ML estimates for materials that may not exist (not calculations).

ML-HSE06 gives a tantalum dopant on a scandium site in SrCuScSe2S (space group Cmcm, No. 63) (remark: further charges may be stable) a (0/1+) CTL above the VBM of 1.08 eV. ML-HSE06 gives amorphous Sb69Al31 oxide (remark: a learned potential made the glass) a predicted bandgap energy with band tails included of 3.69 eV. ML-HSE06 with spin–orbit coupling gives the junction between AlGaAs (56.25% Al) and AlAsP (31.25% P), strained to GaAs (001) (remark: this method failed a lab check) a valence band offset Ev(Al0.5625Ga0.4375As) − Ev(AlAs0.6875P0.3125) of 0.37 eV. ML-r2SCAN+rVV10 with HSE06 band edges gives monolayer PtS2 on Mg(0001) (remark: this method failed a lab check) an electron Schottky barrier of 1.24 eV. ML-r2SCAN predicts that Ba3Zr2Sb2Te4S (space group P2_1/c, No. 14) (remark: without LO-TO splitting) has a maximum zone-center phonon frequency (no LO-TO splitting) of 318 1/cm. ML-r2SCAN+rVV10 gives the (114) surface of Ba3HfS5 (space group I4/mcm, No. 140) a specific surface energy of 0.68 J/m2. ML-r2SCAN+rVV10 predicts that VC2 (space group C2/m, No. 12) has an orientation-averaged linear expansion coefficient α(300 K) of 5.7 10⁻⁶/K. ML-HSE06 with spin–orbit coupling gives the junction between In0.1875Ga0.8125As0.0625Sb0.9375 and GaSb, strained to GaAs (001) (remark: this method failed a lab check) a valence band offset Ev(In0.1875Ga0.8125As0.0625Sb0.9375) − Ev(GaSb) of 0.04 eV.